Estimates for ideal, clean interfaces

| compound | method | remark | work of separation [J/m²] |
|---|---|---|---|
| YGa2 (11-20) covered by Sn (100) | surrogate r²SCAN+rVV10 | - | 1.49 |
| P63/mmc TaS2(0001) on Imm2 Cu2SnTe3(010) | surrogate r²SCAN+rVV10 | - | 0.33 |
| BAsO4 (100) covered by YGe (111) | surrogate r²SCAN+rVV10 | this method failed a lab check: work of separation | 1.68 |
| Pm-3n W(100) on Pmc21 ScAlN2(010) [wurtzite (10-10)] | surrogate r²SCAN+rVV10 | this method failed a lab check: work of separation | 3.53 |
| HgCdTe2 (001) [zincblende (100)] covered by PtSe2 (0001) | surrogate r²SCAN+rVV10 | this method failed a lab check: work of separation | 0.29 |
| CuAl2 (110) covered by PtCoO2 (01-12) | surrogate r²SCAN+rVV10 | - | 2.87 |
| Ba3MgNb2O9 (10-12) covered by Ti3AlN (110) | surrogate r²SCAN+rVV10 | this method failed a lab check: work of separation | 2.51 |
| Pm-3m YAg(100) on C2/c NdB3O6(10-1) | surrogate r²SCAN+rVV10 | this method failed a lab check: work of separation | 1.75 |